Machine-learning estimates, not calculations

formula	functional	remark	work of separation [J/m²]
Pm3̄m scandium trialuminide (100)/I4/mmm bismuth oxyselenide (101)	ML-predicted r2SCAN+rVV10	this method failed a lab check: work of separation	1.28
magnesium(0001) on a silicon nitride (101̄0) (β-silicon nitride type) substrate	ML-predicted r2SCAN+rVV10	this method failed its lab check	1.14
R-3 ZnPdF6(0001) on R-3 MgTiO3(0001)	ML-predicted r2SCAN+rVV10	-	1.95
I4₁md tantalum phosphide (103)/Pna2₁ magnesium silicon nitride (100)	ML-predicted r2SCAN+rVV10	this method failed a lab check: work of separation	1.71
Pm-3m RuAl(100) on P6/mmm NbB2(0001)	ML-predicted r2SCAN+rVV10	-	6.08
aluminum(001) on a sinoite-structured disilicon dinitride oxide (110) substrate	ML-predicted r2SCAN+rVV10	this method failed its lab check	1.58
yttrium(0001) on a germanium dioxide (0001) (quartz type) substrate	ML-predicted r2SCAN+rVV10	this method failed a lab check: a work of adhesion's change between two substrates	3.21
Cmcm hafnium digermanide (010)/Fm3̄m vanadium nitride (100)	ML-predicted r2SCAN+rVV10	-	2.08